Machine-learning estimates (not simulated directly):

ML-r2SCAN+rVV10 run on R-3 MgTiO3(0001) on top of P63/mmc InGaO3(0001) finished: potential step due to the interface dipole = -0.19 eV